Task: estimate the ML model of a dielectric-dependent hybrid + spin-orbit coupling result for PbHfO3/LaAl0.5Y0.5O3 on SrSnO3(001) (remark: this method failed a lab check).
Answer: barrier height for holes going from PbHfO3 to LaAl0.5Y0.5O3 0.85 eV

Q: What does an ML model of a dielectric-dependent hybrid + spin-orbit coupling give for a NaSb0.75Ta0.25O3/LaGaO3 heterostructure on a (001) LaAl0.5Ga0.5O3 substrate (remark: this method failed a lab check)?
A: The barrier height for holes going from NaTa0.25Sb0.75O3 to LaGaO3 is -0.74 eV.